Predictions of a model fitted to DFT for real and hypothetical materials

Crystal & Symmetry & Method & Reflectance (650 nm) [%] \\
\hline
ordered Nb0.2Ta0.8Si & P4/mmm, tetragonal & ML-r²SCAN & 56.4 \\
H2Ta3Fe & R-3m & ML-r²SCAN & 55.8 \\